# Predictions of a model fitted to DFT for possibly hypothetical materials

We ran ML-r2SCAN+rVV10 on P-3m1 La2O2Se(0001) on Ama2 Sr2SnS4(010) and found that its shortest interatomic distance across the interface is 2.4 Å.
We ran ML-r2SCAN+rVV10 on MgI2 (0001) [P-3m1] on a CuAlO2 (10-10) [P63/mmc] substrate and found that its shortest interatomic distance across the interface is 3.4 Å.
We ran ML-r2SCAN+rVV10 on Fd-3m Si(100) on C2/m SrBi2O4(100) and found that its shortest interatomic distance across the interface is 1.7 Å.
We ran ML-r2SCAN+rVV10 on I4/mcm Zr2Si(001) on P63/mmc BN(0001) and found that its shortest interatomic distance across the interface is 2.5 Å.
We ran ML-r2SCAN+rVV10 on Im-3m K(110) on C2/c Y2MoO6(010), fit 2 and found that its shortest interatomic distance across the interface is 2.6 Å.
We ran ML-r2SCAN+rVV10 on Ba2ZrS4 (001) [I4/mmm] on a ZrSe3 (001) [P21/m] substrate and found that its shortest interatomic distance across the interface is 3.5 Å.
When Ba3P4 (010) [Fdd2] on a TiO2 (101) [P42/mnm] substrate is calculated with ML-r2SCAN+rVV10, the shortest interatomic distance across the interface is 2.4 Å.
We ran ML-r2SCAN+rVV10 on WC (10-10) [P-6m2] on a CdZnTe2 (100) [P-4m2] [zincblende (110)] substrate and found that its shortest interatomic distance across the interface is 2.1 Å.
We ran ML-r2SCAN+rVV10 on ZrO2 (110) [Fm-3m] on a MgAl2C2 (0001) [P-3m1] substrate and found that its shortest interatomic distance across the interface is 1.8 Å.
When Al (111) [Fm-3m] on an Y3TaO7 (110) [C2221] substrate is calculated with ML-r2SCAN+rVV10, the shortest interatomic distance across the interface is 1.8 Å.
When TaRuSb (100) [F-43m] on a ZrS3 (001) [P21/m] substrate is calculated with ML-r2SCAN+rVV10, the shortest interatomic distance across the interface is 2.3 Å.
When I4/mmm BaO2(001) on P42/mmc PtS(101) is calculated with ML-r2SCAN+rVV10, the shortest interatomic distance across the interface is 2.1 Å.